Surrogate-model predictions

With surrogate r2SCAN, we obtain for Ta_Si with a neighbouring V_Si with charge -1 in SiC (F-43m) (3C) a long-range migration barrier of 4.42 eV.